Machine-learning estimates, not calculations

Calculations on Hf3AlN (001) [Cmcm] on a LaPd3 (110) [Pm-3m] substrate with ML-predicted r2SCAN+rVV10 yield a W_sep of 3.8 J/m^2.

With ML-predicted r2SCAN+rVV10, we obtain for iridium (100) [Fm-3m] on a barium fluoride (111) [Fm-3m] substrate (remark: this method failed a lab check: work of separation) a W_sep of 0.65 J/m^2.

Calculations on strontium nitride bromide (10-14) [R-3m] on a thallium bromide (110) [Pm-3m] substrate with ML-predicted r2SCAN+rVV10 yield a W_sep of 0.66 J/m^2.

With ML-predicted r2SCAN+rVV10, we obtain for boron nitride (0001) [P6_3/mmc] on a magnesium germanide (110) [Fm-3m] substrate a W_sep of 0.27 J/m^2.